formula & method & remark & valence band lineup (first layer measured from the second layer) [eV] \\
\hline
ZnS$_{0.25}$Se$_{0.375}$Te$_{0.375}$/In$_{0.3125}$Al$_{0.125}$Ga$_{0.5625}$As$_{0.9375}$P$_{0.0625}$ heterojunction (substrate: InP(110)) & ML-HSE06 with spin–orbit coupling & this method failed a lab check & -0.46 \\
In$_x$Ga$_{1-x}$As (x = 0.0625)/AlP heterojunction (substrate: In$_{0.018}$Ga$_{0.982}$As(110)) & ML-HSE06 with spin–orbit coupling & this method failed a lab check & 0.97 \\